Estimates, from a fitted model

Columns: ML-estimated Debye temperature [kelvins]; ML-estimated shear modulus [GPa]
AlCu$_{4}$Lu: 313 53
Mg6Cu16Ge7: 315 45.3
Pd$_{5}$Mo (C2/m): 312 70
Ce$_{3}$Ge$_{4}$Pt$_{3}$: 243 44.5
AgCuTe3Zr: 171 19.2
Zn$_{3}$Gd$_{2}$Si$_{6}$: 382 54
Zn$_{2}$Na$_{3}$SbO$_{6}$: 477 55
Cd$_{2}$La: 181 21.6